Estimated by a model fitted to DFT

Within ML-DFT-HSE06, the B–Sr complex (B_N–Sr_B) in h-BN is found to have a binding energy (energy cost of separating the pair) for (B_N–Sr_B)′′ formed from B_N′ + Sr_B′ of -0.07 eV.
Sᵢ migration in zinc blende InP (F4̄3m) (charge state -2) was studied in estimated DFT-r2SCAN, where its migration barrier equals 1.1 eV.
Within surrogate DFT-HSE06, Biᵢ migration in 4H-SiC (P6₃mc) (charge state +2) is found to have a migration barrier of 2.85 eV.
Within surrogate DFT-HSE06, P on Ga's site next to interstitial O in beta-Ga2O3 (C2/m) is found to have a binding energy (energy cost of separating the pair) for (P_Ga–Oᵢ)•• formed from P_Ga•• + Oᵢ× of 0.29 eV.
Within ML-predicted DFT-r2SCAN, vanadium migration by the interstitial mechanism in Sc2O3 (Ia-3) (bixbyite, charge +2) is found to have a migration barrier of 2.31 eV.
Pᵢ migration in bixbyite Y₂O₃ (Ia3̄) (charge state +5) was studied in ML-estimated DFT-r2SCAN, where its migration barrier equals 2.52 eV.
Within surrogate DFT-HSE06, the Ag–Be complex (Ag_Ga–Be_Ga) in ZB GaAs is found to have a binding energy (energy cost of separating the pair) for (Ag_Ga–Be_Ga)′′′ formed from Ag_Ga′′ + Be_Ga′ of -0.51 eV.
Within estimated DFT-r2SCAN, Zrᵢ migration in bulk 2H-WSe₂ (P6₃/mmc) (charge state +2) is found to have a migration barrier of 1.67 eV.
The C–Li complex (C_Ga–Liᵢ) in wurtzite GaN (P6₃mc) was studied in surrogate DFT-HSE06, where its binding energy (energy cost of separating the pair) for (C_Ga–Liᵢ)• formed from C_Ga• + Liᵢ• + e⁻ equals 0.66 eV.
C on O's site next to Lu on Hf's site in HfO2 (Pca21) was studied in ML-estimated DFT-HSE06, where its binding energy (energy cost of separating the pair) for Fermi level at the conduction band minimum equals -0.62 eV.
Within ML-DFT-HSE06, F on O's site next to interstitial C in hexagonal La2O3 (P-3m1) (remark: shallow levels aren't counted) is found to have a transition level ε(1+/1-) measured from the VBM of 3.38 eV.
Within ML-DFT-HSE06, the Cl–Ga complex (Cl_N–Ga_N) in wurtzite AlN (P6₃mc) (remark: shallow levels aren't counted) is found to have a transition level ε(2+/1+) measured from the VBM of 2.72 eV.
Pᵢ migration in rutile GeO₂ (P4₂/mnm) (charge state -1) was studied in ML-estimated DFT-HSE06, where its migration barrier equals 1.48 eV.
The Al–Be complex (Al_As–Be_Al) in zinc blende AlAs was studied in estimated DFT-HSE06 (remark: shallow levels aren't counted), where its transition level ε(1-/2-) measured from the VBM equals 1.66 eV.
The Sn–Ni complex (Sn_Ge–Niᵢ) in zinc blende Si₀.₅Ge₀.₅ (an ordered alloy) was studied in ML-DFT-HSE06, where its binding energy (energy cost of separating the pair) for Fermi level in the middle of the gap equals 0.07 eV.
Diffusion of the I_N-V_N complex in β-Si₃N₄ (P6₃/m) (charge state +3) was studied in ML-predicted DFT-HSE06, where its migration barrier equals 4.98 eV.
Within surrogate DFT-r2SCAN, diffusion of the Fe_Sn-V_Sn complex in rutile SnO₂ (P4₂/mnm) (charge state 0) is found to have a migration barrier of 3.4 eV.
Interstitial F next to interstitial K in α-quartz SiO2 (P3221) was studied in ML-estimated DFT-HSE06, where its binding energy (energy cost of separating the pair) for (Fᵢ–Kᵢ)× formed from Fᵢ′ + Kᵢ• equals 1.52 eV.
Ag on Si's site next to interstitial H in Si2N2O (Cmc21) was studied in estimated DFT-HSE06 (remark: shallow levels aren't counted), where its transition level ε(0/1-) measured from the VBM equals 1.69 eV.
Within ML-predicted DFT-HSE06, Sn on Mg's site next to Ti on Mg's site in MgO (Fm-3m) is found to have a binding energy (energy cost of separating the pair) for neutral defects of 0.37 eV.
In migration by the interstitial mechanism in Cu2O (Pn-3m) (cuprite, charge +1) was studied in ML-DFT-r2SCAN, where its migration barrier equals 0.6 eV.
Re migration by the vacancy mechanism in W (Im-3m) (bcc, on W's site, paired with a vacancy of W) was studied in ML-estimated DFT-r2SCAN, where its migration barrier equals 2.05 eV.
Within estimated DFT-HSE06, the C–Ta complex (C_O–Ta_Zn) in wurtzite ZnO (remark: shallow levels aren't counted) is found to have a transition level ε(2+/1+) measured from the VBM of 1.75 eV.
Within ML-estimated DFT-r2SCAN, Geᵢ migration in tetragonal ZrO₂ (P4₂/nmc) (charge state +4) is found to have a migration barrier of 2.46 eV.